Approximate values from a learned model for possibly hypothetical materials

Calculations on crystalline Co3YN4 on top of a-Al2O3 with ML-DFT (r2SCAN) (remark: a learned potential made the glass; this method failed a lab check) yield a WF_eff of 3.9 eV.

With ML-DFT (r2SCAN), we obtain for crystalline Hf on top of a-HfSiO4 (remark: a learned potential made the glass; this method failed a lab check) a WF_eff of 3.9 eV.

With ML-DFT (r2SCAN), we obtain for crystalline AuRu on top of a-Al2O3, with 7 interfacial O atoms per nm² (remark: a learned potential made the glass; this method failed a lab check) a WF_eff of 6.4 eV.

With ML-DFT (r2SCAN), we obtain for Tc3Mo on top of a-Al2O3 (remark: a learned potential made the glass; this method failed a lab check) a WF_eff of 4.1 eV.

With ML-DFT (r2SCAN), we obtain for Bi on top of a-ZrO2 (remark: a learned potential made the glass; this method failed a lab check) a WF_eff of 4.4 eV.

Calculations on crystalline MgNb on top of a-ZrO2 with ML-DFT (r2SCAN) (remark: a learned potential made the glass; this method failed a lab check) yield a WF_eff of 3.5 eV.

With ML-DFT (r2SCAN), we obtain for Y3Mo on top of a-HfO2, with 2 interfacial O atoms per nm² (remark: a learned potential made the glass; this method failed a lab check) a WF_eff of 3.3 eV.

Calculations on ZrSc on top of a-HfSiO4 with ML-DFT (r2SCAN) (remark: a learned potential made the glass; this method failed a lab check) yield a WF_eff of 3.8 eV.

Calculations on Al3Cu on top of a-SiO2 with ML-DFT (r2SCAN) (remark: a learned potential made the glass; this method failed a lab check) yield a WF_eff of 3.9 eV.

Calculations on crystalline Nb3TiN4 on amorphous Al2O3 with ML-DFT (r2SCAN) (remark: a learned potential made the glass; this method failed a lab check) yield a WF_eff of 3.8 eV.

Calculations on Ba3Nb on amorphous HfSiO4 with ML-DFT (r2SCAN) (remark: a learned potential made the glass; this method failed a lab check) yield a WF_eff of 3.6 eV.

With ML-DFT (r2SCAN), we obtain for crystalline Cd on top of a-ZrO2, with 4.5 interfacial O atoms per nm² (remark: a learned potential made the glass; this method failed a lab check) a WF_eff of 4.9 eV.

Calculations on crystalline Cr3V on top of a-Al2O3 with ML-DFT (r2SCAN) (remark: a learned potential made the glass; this method failed a lab check) yield a WF_eff of 4.1 eV.

With ML-DFT (r2SCAN), we obtain for Nb3Cu on top of a-SiO2 (remark: a learned potential made the glass; this method failed a lab check) a WF_eff of 4.0 eV.

With ML-DFT (r2SCAN), we obtain for TiZr on amorphous Al2O3 (remark: a learned potential made the glass; this method failed a lab check) a WF_eff of 3.7 eV.

With ML-DFT (r2SCAN), we obtain for Ba3Ru on amorphous SiO2 (remark: a learned potential made the glass; this method failed a lab check) a WF_eff of 2.8 eV.

With ML-DFT (r2SCAN), we obtain for crystalline Ga3Ta on amorphous HfO2 (remark: a learned potential made the glass; this method failed a lab check) a WF_eff of 4.0 eV.

With ML-DFT (r2SCAN), we obtain for largely disordered AuLa on top of a-HfO2 (remark: a learned potential made the glass; this method failed a lab check) a WF_eff of 3.4 eV.

With ML-DFT (r2SCAN), we obtain for Nb3Al on top of a-ZrO2, with 7 interfacial O atoms per nm² (remark: a learned potential made the glass; this method failed a lab check) a WF_eff of 4.0 eV.

With ML-DFT (r2SCAN), we obtain for Au3Zn on amorphous Al2O3 (remark: a learned potential made the glass; this method failed a lab check) a WF_eff of 4.5 eV.

Calculations on Pt3Zr on amorphous HfSiO4 with 2 O/nm² between them with ML-DFT (r2SCAN) (remark: a learned potential made the glass; this method failed a lab check) yield a WF_eff of 5.1 eV.

With ML-DFT (r2SCAN), we obtain for crystalline Ag3Ni on top of a-ZrO2 (remark: a learned potential made the glass; this method failed a lab check) a WF_eff of 4.2 eV.

With ML-DFT (r2SCAN), we obtain for Ni3Pb on top of a-HfO2 (remark: a learned potential made the glass; this method failed a lab check) a WF_eff of 4.2 eV.

With ML-DFT (r2SCAN), we obtain for Ba3Ta on top of a-HfO2 (remark: a learned potential made the glass; this method failed a lab check) a WF_eff of 3.2 eV.

With ML-DFT (r2SCAN), we obtain for NiPb on top of a-Al2O3 (remark: a learned potential made the glass; this method failed a lab check) a WF_eff of 4.2 eV.

With ML-DFT (r2SCAN), we obtain for CuTc on amorphous ZrO2 with 2 O/nm² between them (remark: a learned potential made the glass; this method failed a lab check) a WF_eff of 4.4 eV.

Calculations on MgY on top of a-SiO2 with ML-DFT (r2SCAN) (remark: a learned potential made the glass; this method failed a lab check) yield a WF_eff of 3.3 eV.

With ML-DFT (r2SCAN), we obtain for crystalline Re on top of a-HfSiO4 (remark: a learned potential made the glass; this method failed a lab check) a WF_eff of 4.7 eV.

With ML-DFT (r2SCAN), we obtain for crystalline TiTaN2 on top of a-ZrO2, with 4.5 interfacial O atoms per nm² (remark: a learned potential made the glass; this method failed a lab check) a WF_eff of 4.5 eV.

Calculations on crystalline Ti3ZrN4 on top of a-HfSiO4 with ML-DFT (r2SCAN) (remark: a learned potential made the glass; this method failed a lab check) yield a WF_eff of 3.8 eV.

With ML-DFT (r2SCAN), we obtain for Sn3W on top of a-ZrO2 (remark: a learned potential made the glass; this method failed a lab check) a WF_eff of 4.3 eV.

With ML-DFT (r2SCAN), we obtain for PdCd on top of a-ZrO2 (remark: a learned potential made the glass; this method failed a lab check) a WF_eff of 4.1 eV.